Calculated results with some random noise added

corundum Al2O3 (space group R-3c), antimony hopping between interstitial positions, -1 charge state / approximate r²SCAN (remark: In r2SCAN a form with the displaced host atom further from the guest, or the host further rearranged, lies up to 0.2 eV below the lowest compact form) / migration barrier in all three dimensions 1.19 eV